These calculated values have been blurred a little, so none is exact.

In the case of the InGaSb2(100) [P-4m2] [zincblende (110)]/BaSrTi2O6(100) [I4mm] [perovskite (110)] heterointerface, the ΔE_v (InGaSb2 relative to BaSrTi2O6) from approximate r2SCAN+rVV10 with HSE06 band edges is 3.42 eV.
In the approximate HSE06 + SOC description of the In0.375Al0.625As0.125P0.875/AlAs heterojunction on Al0.125Ga0.875As(001), the ΔE_v (In0.375Al0.625As0.125P0.875 relative to AlAs) is -0.05 eV.
The short answer is that the approximate HSE interface segregation energy with respect to a bulk-like site in Si0.5Ge0.5 for Ga in place of Ge or Si at the interface of Si0.5Ge0.5 on Si(111) (1.95×10¹⁴ per cm²) (remark: the alloy is an ordered stand-in) is about 0.00 eV.
Approximate HSE highest saddle-point energy for solute jumps for V_O-mediated F_O diffusion in rock-salt magnesium oxide (q=+1) (remark: At the highest saddle the closed shell isn't the lowest electronic state): about 3.54 eV.
We report the approximate r²SCAN trap level E_t − E_v (0/2-) for a substitutional Zr impurity at the Hf site next to a substitutional Sn impurity at the Hf site in monoclinic hafnia (P21/c) as 3.48 eV.
According to approximate r2SCAN (VASP, on a learned potential's structure, cutoff ev: 450, mesh ang: 32, semicore: True), the segregation energy normalized by the number of defects for a Σ5(210) grain boundary in Mo with S for its tight atom equals about -2.30 eV.
The ΔE_v (CaZrO3 relative to LaAl0.25Sc0.75O3) obtained with approximate dielectric-dependent hybrid + SOC for the CaZrO3/LaAl0.25Sc0.75O3 heterojunction on BaTiO3(001) is about -0.56 eV.
Turning to a Σ5(310) grain boundary in Cu with C in hole 2 and C for its roomy atom and S for its tight atom, the approximate r²SCAN segregation energy normalized by the number of defects amounts to about -1.1 eV.
With exchange and correlation described by approximate r²SCAN, the metastable trap level E_t − E_v (4-/5-) for the Hf vacancy next to a substitutional F impurity at the O site in HfSiO4 (hafnium silicate) (I41/amd) (remark: F_O–v_Hf(-5) has rearranged away from the named sites; the host may rearrange around F_O–v_Hf(-5); F_O–v_Hf(-5) may not be converged) is 5.88 eV.
In approximate r²SCAN, the unrelaxed W_sep associated with Nb3Ru on an amorphous HfO2 substrate (remark: a learned potential made the glass) is 2.5 J/m2.
For the upper-bound migration barrier for 3D percolation for Pt_i migration in rhombohedral lithium tantalate (q=0), the approximate r²SCAN value is 0.62 eV.
